ML-r2SCAN+rVV10 predicts that amorphous hafnium germanium oxynitride (Ge/(Hf+Ge) = 0.44, N/(N+O) = 0.45) (remark: a learned potential made the glass) has a formation energy of -2.06 eV per atom.
ML-r2SCAN+rVV10 predicts that a-Zr0.56Si0.38Ca0.06O1.94 (remark: a learned potential made the glass) has a formation energy of -3.36 eV per atom.
ML-r2SCAN+rVV10 predicts that amorphous zirconium boron oxynitride (B/(Zr+B) = 0.36, N/(N+O) = 0.39) (remark: a learned potential made the glass) has a formation energy of -2.50 eV per atom.
ML-r2SCAN+rVV10 gives a-Zn0.05Ge0.16Se0.79 (remark: a learned potential made the glass) a formation energy of -0.12 eV per atom.
ML-r2SCAN+rVV10 predicts that a-Nb0.91Si0.09O2.45 (remark: a learned potential made the glass) has a formation energy of -2.84 eV per atom.
ML-r2SCAN+rVV10 predicts that a-Ca–S (20 at.% Ca and 80 at.% S) (remark: a learned potential made the glass) has a formation energy of -0.62 eV per atom.
ML-r2SCAN+rVV10 gives a-Ga0.45Si0.07S0.48 (remark: a learned potential made the glass) a formation energy of -0.62 eV per atom.
ML-r2SCAN+rVV10 gives a-Bi0.48As0.27Sb0.25 (remark: a learned potential made the glass) a formation energy of 0.06 eV per atom.
ML-r2SCAN+rVV10 gives a-Sr0.4Zn0.4Si0.2O1.2 (remark: a learned potential made the glass) a formation energy of -2.61 eV per atom.
ML-r2SCAN+rVV10 gives amorphous Ge40Si31Se22Ta7 (remark: a learned potential made the glass) a formation energy of -0.02 eV per atom.
ML-r2SCAN+rVV10 gives a-P0.07Te0.93 (remark: a learned potential made the glass) a formation energy of 0.15 eV per atom.
ML-r2SCAN+rVV10 gives amorphous Al50Si43Cu7 oxynitride with 50% N (remark: a learned potential made the glass) a formation energy of -2.03 eV per atom.
ML-r2SCAN+rVV10 predicts that a-Ta0.31Sb0.14Se0.55 (remark: a learned potential made the glass) has a formation energy of -0.65 eV per atom.
ML-r2SCAN+rVV10 predicts that amorphous La55Zr17Si16B12 oxide (remark: a learned potential made the glass) has a formation energy of -3.53 eV per atom.
ML-r2SCAN+rVV10 gives amorphous Si54Na36Ir10 oxide (remark: a learned potential made the glass) a formation energy of -2.68 eV per atom.
ML-r2SCAN+rVV10 predicts that a-Si0.71Ti0.29O2 (remark: a learned potential made the glass) has a formation energy of -3.04 eV per atom.
ML-r2SCAN+rVV10 predicts that a-Ga0.02Te0.57S0.41 (remark: a learned potential made the glass) has a formation energy of 0.10 eV per atom.
ML-r2SCAN+rVV10 predicts that amorphous Ni66Zn34 oxide (remark: a learned potential made the glass) has a formation energy of -1.40 eV per atom.
ML-r2SCAN+rVV10 predicts that amorphous silicon strontium oxynitride (Sr/(Si+Sr) = 0.45, N/(N+O) = 0.5) (remark: a learned potential made the glass) has a formation energy of -2.20 eV per atom.
ML-r2SCAN+rVV10 predicts that amorphous Si66Co34 at 2.229 g/cm³ (remark: a learned potential made the glass) has a formation energy of 0.02 eV per atom.
ML-r2SCAN+rVV10 predicts that amorphous Zr45Al30Si25 oxide (remark: a learned potential made the glass) has a formation energy of -3.34 eV per atom.
ML-r2SCAN+rVV10 predicts that a-Hf0.43Zr0.42Si0.15O2 (remark: a learned potential made the glass) has a formation energy of -3.58 eV per atom.
ML-DFT-r2SCAN gives amorphous Fe75B13Nb12 (remark: a learned potential made the glass) a formation energy of 0.08 eV per atom.
ML-r2SCAN+rVV10 predicts that amorphous Sn66Ge21Zn13 oxide (remark: a learned potential made the glass) has a formation energy of -1.70 eV per atom.
ML-r2SCAN+rVV10 gives a-Si0.67Ba0.15Al0.12Ge0.06O1.79 (remark: a learned potential made the glass) a formation energy of -3.00 eV per atom.
ML-r2SCAN+rVV10 gives amorphous P4Te89Se7 (remark: a learned potential made the glass) a formation energy of 0.13 eV per atom.
ML-r2SCAN+rVV10 gives amorphous silicon aluminum oxynitride (Al/(Si+Al) = 0.44, N/(N+O) = 0.51) (remark: a learned potential made the glass) a formation energy of -2.04 eV per atom.
ML-r2SCAN+rVV10 predicts that a-In0.18Sb0.64Se0.18 (remark: a learned potential made the glass) has a formation energy of -0.06 eV per atom.
ML-DFT-r2SCAN predicts that amorphous Co87W13 (remark: a learned potential made the glass) has a formation energy of 0.20 eV per atom.
ML-r2SCAN+rVV10 predicts that amorphous Sn58Si22Zn20 oxide (remark: a learned potential made the glass) has a formation energy of -1.98 eV per atom.
ML-r2SCAN+rVV10 predicts that amorphous silicon barium zirconium oxynitride (Ba/(Si+Ba+Zr) = 0.3, Zr/(Si+Ba+Zr) = 0.07, N/(N+O) = 0.19) (remark: a learned potential made the glass) has a formation energy of -2.78 eV per atom.
ML-r2SCAN+rVV10 gives amorphous Zr52Au27Ti16Si5 oxide (remark: a learned potential made the glass) a formation energy of -3.04 eV per atom.